# Machine-learning estimates

marrite (AgPbAsS3) / ML-DFT-r2SCAN / bulk modulus B 29 GPa
Ca2ScTaN4 (space group P2/m) / ML-DD-r2SCANH with spin-orbit coupling / estimated band gap 1.0 eV
tetragonal Ag2InAlTe4 (space group I-4), Cr atom occupying an In lattice site (Cr_In) / ML-r2SCAN+rVV10 with HSE06 band edges (remark: further charges may be stable) / (0/−1) acceptor level above the valence band 0.8 eV
triclinic Ca3V18Zn7Mo9Ir (space group P1) / ML-DFT-r2SCAN / estimated band gap 0.0 eV
ZnTe/Hg0.4375Cd0.125Mg0.4375Se heterostructure, (110) orientation, at the in-plane lattice constant of MgS0.5Te0.5 / ML-HSE06 + SOC (remark: this method failed a lab check) / VBO (ZnTe − Hg0.4375Cd0.125Mg0.4375Se) 0.8 eV
cubic BaHg2Zn2S5 (space group Fd-3m) / ML-r2SCAN+rVV10 / estimated band gap 1.0 eV
CaSr3O4 (space group Cmmm), Tb on Sr's site / ML-DFT-HSE06 (remark: further charges may be stable; 4f levels left out) / (+1/0) donor level above the valence band 4.9 eV
amorphous C:H (17 at.% H, 1.990 g/cc) / ML-r2SCAN+rVV10 (remark: a learned potential made the glass) / energy of formation ΔEf 0.4 eV/atom
amorphous silicon-selenium (17 at.% Si and 83 at.% Se) / ML-r2SCAN+D3 (remark: a learned potential made the glass) / per-atom formation energy -0.2 eV/atom
α-BiTaO4 (010)/monoclinic BiVO4 (010) junction / ML-r2SCAN+rVV10 with HSE06 band edges / VBO (BiTaO4 − BiVO4) 0.5 eV
Ag2SnSe3 (space group Cmc21), (110) surface, from the bulk band edges / ML-DFT-HSE06 / IP 5.8 eV
orthorhombic Ga2SiS (space group Pna2_1) / ML-DFT-r2SCAN / estimated band gap 1.6 eV
Pd3Sn on Ge(111) / ML-r2SCAN with HSE06 band edges (remark: this method failed a lab check) / electron Schottky barrier 0.7 eV
cubic Ca4OS3 (space group P-43m), neutral missing O atom (V_O), oxygen-rich environment / ML-DFT-r2SCAN / E_f 6.3 eV
trigonal BaNbSbO6 (space group P-31c), Si atom occupying a Sb lattice site (Si_Sb) / ML-r2SCAN with HSE06 band edges (remark: further charges may be stable) / (+1/0) donor level above the valence band 1.3 eV
orthorhombic LaMg4Co (space group Pmma) / ML-DFT-r2SCAN / bulk modulus B 43 GPa